Rough figures, taken from calculations and perturbed at random

Task: estimate the approximate HSE result for a defect pair of N on the S site and a W-site vacancy in tungstenite (WS2) [P6_3/mmc].
Answer: association energy for neutral pair from neutral constituents (isolated defects minus complex) -0.02 eV

Task: estimate the approximate HSE result for Si on Hf's site next to a vacancy of Hf in HfO2 [Pca21] (remark: the host may rearrange around Si_Hf–v_Hf(-2); v_Hf can rearrange into a lower defect).
Answer: association energy for (Si_Hf–V_Hf)′′ formed from Si_Hf^{×} + V_Hf′′ (isolated defects minus complex) 1.21 eV

Q: What does approximate HSE give for a defect pair of Ga on the Ge site and Si on the Ge site in argutite (GeO2)?
A: The association energy for neutral pair from neutral constituents (isolated defects minus complex) is -0.28 eV.

Task: estimate the approximate HSE result for a defect pair of N on the Te site and a Zn-site vacancy in ZnTe [F-43m] (remark: N_Te–v_Zn(+2) can rearrange into a lower defect; the host may rearrange around N_Te–v_Zn(+2); N_Te–v_Zn can rearrange into a lower defect).
Answer: association energy for (N_Te–V_Zn)^{••} formed from N_Te′ + V_Zn^{×} + 3 h⁺ (isolated defects minus complex) 0.97 eV

Q: What does approximate HSE give for a defect pair of Hf on the In site and an interstitial F atom in bixbyite In2O3 (remark: Hf_In–F_i can rearrange into a lower defect; F_i(+1) can rearrange into a lower defect; F_i can rearrange into a lower defect)?
A: The association energy for Fermi level at the host's own trapped hole's level (isolated defects minus complex) is -0.05 eV.

Task: estimate the approximate HSE result for Ti on Al's site next to interstitial H in wurtzite AlN [P63mc].
Answer: association energy for (Ti_Al–H_i)^{••} formed from Ti_Al^{•} + H_i^{•} (isolated defects minus complex) -0.58 eV

Q: What does approximate HSE give for a defect pair of P on the Te site and an interstitial H atom in sphalerite-type CdTe?
A: The association energy for neutral pair from neutral constituents (isolated defects minus complex) is 2.41 eV.

Q: What does approximate HSE give for a defect pair of N on the O site and an O-site vacancy in ZrSiO4 [I4_1/amd]?
A: The association energy for (N_O–V_O)^{•••} formed from N_O^{•} + V_O^{••} (isolated defects minus complex) is 0.43 eV.

Q: What does approximate HSE give for a defect pair of a C-site vacancy and a Si-site vacancy in 4H-SiC (remark: v_Si can rearrange into a lower defect)?
A: The association energy for neutral pair from neutral constituents (isolated defects minus complex) is 4.38 eV.

Task: estimate the approximate HSE result for B on Ga's site next to interstitial H in wurtzite GaN [P63mc].
Answer: association energy for neutral pair from neutral constituents (isolated defects minus complex) 1.44 eV

Q: What does approximate HSE give for C on N's site next to Si on N's site in β-Si3N4 [P63/m]?
A: The association energy for (C_N–Si_N)′′ formed from C_N′ + Si_N′ (isolated defects minus complex) is -0.17 eV.

Task: estimate the approximate HSE result for a defect pair of an O-site vacancy and an interstitial H atom in baddeleyite (ZrO2) (remark: the atom fills the vacancy).
Answer: association energy for (V_O–H_i)^{×} formed from V_O^{•} + H_i′ (isolated defects minus complex) 1.71 eV

Task: estimate the approximate HSE result for a defect pair of Ge on the Si site and an interstitial K atom in α-quartz SiO2 [P3_221].
Answer: association energy for neutral pair from neutral constituents (isolated defects minus complex) 1.3 eV

Q: What does approximate HSE give for O on N's site next to O on N's site in h-BN [P63/mmc]?
A: The association energy for (O_N–O_N)^{••} formed from O_N^{•} + O_N^{•} (isolated defects minus complex) is -0.95 eV.

Q: What does approximate HSE give for a defect pair of Si on the Sb site and Te on the Sb site in zinc-blende GaSb [F-43m]?
A: The association energy for p-type limit, EF = Ev (isolated defects minus complex) is 0.36 eV.

Q: What does approximate HSE give for a defect pair of Li on the Ga site and an interstitial H atom in monoclinic Ga2O3 (remark: the host may rearrange around Li_Ga–H_i(+2))?
A: The association energy for (Li_Ga–H_i)^{••} formed from Li_Ga^{•} + H_i^{•} (isolated defects minus complex) is 0.33 eV.